Estimated by a model fitted to DFT

Task: estimate the surrogate r²SCAN+rVV10 result for TiAl (101) on a Mo-ended A15-structured Mo$_3$Si (001) substrate (remark: this method has passed no lab check, and failed one on pairs that react).
Answer: work of separation 3.65 J m-2

Q: What does surrogate r²SCAN+rVV10 give for TiAl (001) deposited on tetragonal YSi$_2$ (001)?
A: The work of separation is 5.02 J m-2.

Task: estimate the surrogate r²SCAN+rVV10 result for P4/mmm CoPt(100) on P-4m2 AlInP2(112) [zincblende (110)] (remark: this method failed a lab check: work of separation).
Answer: work of separation 2.32 J m-2

Q: What does surrogate r²SCAN+rVV10 give for HfIr$_3$ (111) deposited on Na$_2$Se (110) (remark: this method failed a lab check: work of separation)?
A: The work of separation is 1.31 J m-2.

Task: estimate the surrogate r²SCAN+rVV10 result for MgAu (111) deposited on Pt$_2$Si (101).
Answer: work of separation 2.29 J m-2

Q: What does surrogate r²SCAN+rVV10 give for P63/mmc K3Sb(10-11) on I4/mmm Cs2HgO2(110)?
A: The work of separation is 0.4 J m-2.

Task: estimate the surrogate r²SCAN+rVV10 result for HfSi$_2$ (001) deposited on Pt$_3$Ge$_2$ (101).
Answer: work of separation 2.7 J m-2

Task: estimate the surrogate r²SCAN+rVV10 result for Mg (0001) deposited on NbAu$_2$ (10-11).
Answer: work of separation 2.61 J m-2

Q: What does surrogate r²SCAN+rVV10 give for MgSc$_2$S$_4$ (100) deposited on Ca$_2$Ta$_2$O$_7$ (100)?
A: The work of separation is 1.89 J m-2.

Q: What does surrogate r²SCAN+rVV10 give for Hf$_2$Si (101) deposited on ε-GaSe (0001) (remark: this method failed a lab check: work of separation)?
A: The work of separation is 0.85 J m-2.

Task: estimate the surrogate r²SCAN+rVV10 result for R-3 Pd20Te7(11-20) on P-3m1 La2O3(0001) (remark: this method failed a lab check: work of separation).
Answer: work of separation 0.85 J m-2

Task: estimate the surrogate r²SCAN+rVV10 result for Fm-3m PtIn2(110) on C2/m NbTe2(20-1).
Answer: work of separation 0.83 J m-2

Task: estimate the surrogate r²SCAN+rVV10 result for ScPt$_3$ (111) deposited on Ta$_2$C (0001).
Answer: work of separation 5.23 J m-2

Task: estimate the surrogate r²SCAN+rVV10 result for P6/mmm SrPd5(0001) on P212121 KAs(001) (remark: this method failed a lab check: work of separation).
Answer: work of separation 1.55 J m-2

Task: estimate the surrogate r²SCAN+rVV10 result for Cu (110) deposited on WB$_2$ (0001).
Answer: work of separation 4.21 J m-2

Task: estimate the surrogate r²SCAN+rVV10 result for I-4 Zr3Te(110) on P4/nmm LaOF(100) (remark: this method failed a lab check: work of separation).
Answer: work of separation 1.59 J m-2

Task: estimate the surrogate r²SCAN+rVV10 result for R-3m RbLaO2(10-14) on Cmce BaSiN2(010).
Answer: work of separation 0.47 J m-2

Task: estimate the surrogate r²SCAN+rVV10 result for Cu$_3$Sn (100) deposited on FePt (101).
Answer: work of separation 3.31 J m-2

Task: estimate the surrogate r²SCAN+rVV10 result for AlInP$_2$ (112) [zincblende (110)] deposited on tetragonal PbTiO$_3$ (100).
Answer: work of separation 1.03 J m-2

Q: What does surrogate r²SCAN+rVV10 give for Ru (0001) deposited on BAs (111)B (remark: this method failed a lab check: work of separation)?
A: The work of separation is 3.27 J m-2.

Q: What does surrogate r²SCAN+rVV10 give for La$_2$BiO$_2$ (101) deposited on Ni$_2$In$_3$ (0001)?
A: The work of separation is 1.44 J m-2.

Q: What does surrogate r²SCAN+rVV10 give for Lu (10-10) deposited on SrRuO$_3$ (010)?
A: The work of separation is 5.59 J m-2.

Task: estimate the surrogate r²SCAN+rVV10 result for β-Co (111) deposited on Mo$_3$Ge (100).
Answer: work of separation 4.12 J m-2

Q: What does surrogate r²SCAN+rVV10 give for V(110) on Pd2Si(11−21) (Fe2P structure) (remark: this method has passed no lab check, and failed one on pairs that react)?
A: The work of separation is 4.27 J m-2.